# Neural-network predictions for known or invented materials (not calculations)

- CdBeS2 (Pna21), S vacancy, in the growth that favours it most: ML-r2SCAN with HSE06 band edges (remark: further charges may be stable) defect formation energy at the valence band maximum (q = -1) 5.2 eV
- ScBiTe3 (Pnma, #62), missing Bi atom, in the growth that favours it most: ML-r2SCAN+rVV10 with HSE06 band edges (remark: further charges may be stable) defect formation energy at the valence band maximum (q = -1) 1.6 eV
- BeGeAs2 (I-42d), Cu on As's site, in the growth that favours it most: ML-r2SCAN with HSE06 band edges (remark: further charges may be stable) defect formation energy at the valence band maximum (q = -1) 2.5 eV
- GeBTe3 (P21/c, #14), N substituting for Te, in the growth that favours it most: ML-r2SCAN with HSE06 band edges (remark: further charges may be stable) defect formation energy at the valence band maximum (q = -1) 3.8 eV
- CdP2 (I4122), C on P's site, in the growth that favours it most: ML-r2SCAN with HSE06 band edges (remark: further charges may be stable) defect formation energy at the valence band maximum (q = -1) 3.3 eV
- In2SbP (P-4m2), interstitial Sb, in the growth that favours it most: ML-r2SCAN+rVV10 with HSE06 band edges (remark: further charges may be stable) defect formation energy at the valence band maximum (q = -1) 3.3 eV
- Mg2Cd2TeSe3 (C2), Al on Mg's site, in the growth that favours it most: ML-r2SCAN+rVV10 with HSE06 band edges (remark: further charges may be stable) defect formation energy at the valence band maximum (q = -1) 4.0 eV
- AgPt2S4 (P2/m, #10), As substituting for S, in the growth that favours it most: ML-r2SCAN with HSE06 band edges (remark: further charges may be stable) defect formation energy at the valence band maximum (q = -1) 1.5 eV
- As2Te3 (C2/m, #12), N substituting for Te, in the growth that favours it most: ML-r2SCAN+rVV10 with HSE06 band edges (remark: further charges may be stable) defect formation energy at the valence band maximum (q = -1) 3.1 eV
- In4AsP3 (P-43m, #215), C substituting for As, in the growth that favours it most: ML-r2SCAN with HSE06 band edges (remark: further charges may be stable) defect formation energy at the valence band maximum (q = -1) 3.0 eV
- InAl3N4 (P-43m), N vacancy, in the growth that favours it most: ML-r2SCAN with HSE06 band edges (remark: further charges may be stable) defect formation energy at the valence band maximum (q = -1) 7.8 eV
- SnSeS (P21/c), Se vacancy, in the growth that favours it most: ML-r2SCAN+rVV10 with HSE06 band edges (remark: further charges may be stable) defect formation energy at the valence band maximum (q = -1) 2.9 eV